Estimated by a model fitted to DFT

* P63/mmc Ru(10-10) on Fm-3m PbSe(100): ML-predicted r2SCAN+rVV10 (remark: this method failed a lab check: work of separation) W_sep 2.21 J m⁻²